A fitted model's guesses (not calculations).

At the ML-r2SCAN level, amorphous S79Sc21 oxynitride with 27% N (remark: a learned potential made the glass) shows a predicted bandgap with tail states of 2.93 eV.

At the ML-r2SCAN+D3 level, amorphous As12Ge5Se83 (remark: a learned potential made the glass) shows a predicted band gap excluding tail states of 1.65 eV.

At the ML-HSE06 level, amorphous Sb87Ta13 oxynitride with 9% N (remark: a learned potential made the glass) shows a predicted bandgap with tail states of 3.13 eV.

At the ML-r2SCAN level, non-crystalline Si–Y–Ta–Ti–O (16.4 at.% Si, 15.7 at.% Y, 2.1 at.% Ta, 1.4 at.% Ti and 64.4 at.% O) (remark: a learned potential made the glass) shows a predicted bandgap with tail states of 3.73 eV.

According to ML-r2SCAN, non-crystalline Si–Y–Al–O–N (28.8 at.% Si, 6.6 at.% Y, 3.5 at.% Al, 37.9 at.% O and 23.2 at.% N) (remark: a learned potential made the glass) has a predicted bandgap with tail states of 3.55 eV.

At the ML-r2SCAN+D3 level, amorphous Ge37Si16Te47 (remark: a learned potential made the glass) shows a predicted band gap excluding tail states of 1.06 eV.

At the ML-HSE06 level, non-crystalline SbTeSe (atomic ratio Sb:Te:Se = 13:22:65) (remark: a learned potential made the glass) shows a predicted band gap excluding tail states of 1.45 eV.

According to ML-r2SCAN+D3, non-crystalline GeTeSe (atomic ratio Ge:Te:Se = 24:14:62) (remark: a learned potential made the glass) has a predicted band gap excluding tail states of 1.56 eV.

According to ML-r2SCAN, amorphous Si65Y35 oxynitride with 40% N (remark: a learned potential made the glass) has a predicted bandgap with tail states of 3.51 eV.

At the ML-r2SCAN+D3 level, non-crystalline AlAsTeSe (atomic ratio Al:As:Te:Se = 9:24:15:52) (remark: a learned potential made the glass) shows a predicted band gap excluding tail states of 1.43 eV.

At the ML-HSE06 level, non-crystalline Y–La–Si–O (22.3 at.% Y, 12.1 at.% La, 4.7 at.% Si and 60.9 at.% O) (remark: a learned potential made the glass) shows a predicted bandgap with tail states of 5.02 eV.

At the ML-r2SCAN level, non-crystalline Si–Mg–O (30.6 at.% Si, 4.2 at.% Mg and 65.3 at.% O) (remark: a learned potential made the glass) shows a predicted bandgap with tail states of 4.74 eV.

According to ML-r2SCAN, amorphous As40Sc35Y25 oxide (remark: a learned potential made the glass) has a predicted bandgap with tail states of 3.85 eV.

According to ML-r2SCAN+D3, non-crystalline GeAsTeSe (atomic ratio Ge:As:Te:Se = 18:12:63:7) (remark: a learned potential made the glass) has a predicted band gap excluding tail states of 1.02 eV.

At the ML-HSE06 level, non-crystalline GaGeSbSe (atomic ratio Ga:Ge:Sb:Se = 12:11:15:62) (remark: a learned potential made the glass) shows a predicted band gap excluding tail states of 2.12 eV.

At the ML-r2SCAN+D3 level, non-crystalline GeSiS (atomic ratio Ge:Si:S = 10:9:81) (remark: a learned potential made the glass) shows a predicted band gap excluding tail states of 2.53 eV.

At the ML-r2SCAN level, non-crystalline Si–Sr–Ti–O–N (28.8 at.% Si, 4.3 at.% Sr, 2.5 at.% Ti, 60 at.% O and 4.5 at.% N) (remark: a learned potential made the glass) shows a predicted bandgap with tail states of 2.82 eV.

According to ML-HSE06, amorphous Ge28Si24Se24S24 (remark: a learned potential made the glass) has a predicted band gap excluding tail states of 2.11 eV.

At the ML-HSE06 level, non-crystalline GeAsSe (atomic ratio Ge:As:Se = 11:21:68) (remark: a learned potential made the glass) shows a predicted band gap excluding tail states of 2.32 eV.

At the ML-HSE06 level, non-crystalline GeSbTeSe (atomic ratio Ge:Sb:Te:Se = 42:14:38:6) (remark: a learned potential made the glass) shows a predicted band gap excluding tail states of 1.25 eV.

At the ML-HSE06 level, non-crystalline AsSe (atomic ratio As:Se = 65:35) (remark: a learned potential made the glass) shows a predicted band gap excluding tail states of 1.90 eV.

At the ML-HSE06 level, amorphous Ge27Si13Ga7S45Se8 (remark: a learned potential made the glass) shows a predicted band gap excluding tail states of 2.34 eV.

At the ML-HSE06 level, non-crystalline Si–La–Y–O–N (25.4 at.% Si, 12.3 at.% La, 2 at.% Y, 36.2 at.% O and 24.1 at.% N) (remark: a learned potential made the glass) shows a predicted bandgap with tail states of 4.24 eV.

According to ML-r2SCAN+D3, amorphous Si22Sb17Se61 (remark: a learned potential made the glass) has a predicted band gap excluding tail states of 1.98 eV.

According to ML-HSE06, amorphous Sb33Te57Se10 (remark: a learned potential made the glass) has a predicted band gap excluding tail states of 1.21 eV.

According to ML-HSE06, non-crystalline Si–Y–Sr–O (24.8 at.% Si, 6.5 at.% Y, 4.7 at.% Sr and 64 at.% O) (remark: a learned potential made the glass) has a predicted bandgap with tail states of 5.70 eV.

At the ML-HSE06 level, amorphous Si72Ti28 oxide (remark: a learned potential made the glass) shows a predicted bandgap with tail states of 4.89 eV.

At the ML-r2SCAN+D3 level, non-crystalline GeSiS (atomic ratio Ge:Si:S = 10:52:38) (remark: a learned potential made the glass) shows a predicted band gap excluding tail states of 1.78 eV.

At the ML-r2SCAN+D3 level, non-crystalline SbTeS (atomic ratio Sb:Te:S = 69:24:7) (remark: a learned potential made the glass) shows a predicted band gap excluding tail states of 0.97 eV.

According to ML-r2SCAN+D3, non-crystalline AsTeSe (atomic ratio As:Te:Se = 36:16:48) (remark: a learned potential made the glass) has a predicted band gap excluding tail states of 1.45 eV.

At the ML-HSE06 level, non-crystalline Al–La–Si–Ti–O (23 at.% Al, 6.9 at.% La, 6.5 at.% Si, 1.9 at.% Ti and 61.7 at.% O) (remark: a learned potential made the glass) shows a predicted bandgap with tail states of 4.93 eV.

According to ML-r2SCAN, non-crystalline Ta–Si–La–O–N (16.5 at.% Ta, 12.7 at.% Si, 6 at.% La, 43.5 at.% O and 21.4 at.% N) (remark: a learned potential made the glass) has a predicted bandgap with tail states of 2.67 eV.